Estimates from a network trained on simulations for real and hypothetical materials

Task: estimate the ML-DFT-r2SCAN result for the ZnInGaO4(01-15) surface (R3m, rhombohedral).
Answer: adsorption energy of H by r2SCAN -0.54 eV

Task: estimate the ML-r2SCAN+U result for Sr3Al2MoO9 (P-3m1, trigonal).
Answer: hole mass 1.70 m_e

Q: What does ML-r2SCAN+rVV10 give for a stack of two SnPAgO3 monolayers (remark: this method failed a lab check)?
A: The work of separation is 0.376 J/m².

Task: estimate the ML-DFT-r2SCAN result for SrAu10In2 (Fmmm).
Answer: shear modulus 17.3 GPa

Q: What does ML-r2SCAN+rVV10 with HSE06 band edges give for Pm-3m VIr3(110) on Fm-3m SrCl2(111) (remark: this method failed a lab check)?
A: The electron barrier is 2.59 eV.

Q: What does an ML model of a dielectric-dependent hybrid with spin–orbit coupling give for β-Al1.25In0.25Ga0.5O3/β-Al0.25Ga1.75O3, pseudomorphic on β-Dy2O3(001) (remark: this method failed a lab check)?
A: The hole barrier from the first layer into the second is -0.23 eV.

Q: What does ML-r2SCAN with HSE06 band edges give for Ni2In deposited on CdS(0001) (remark: this method failed a lab check)?
A: The electron barrier is 0.17 eV.

Q: What does ML-DFT-r2SCAN give for Hf5Si3 on Si(001), with segregated Sb?
A: The interface energy is 1.08 J/m².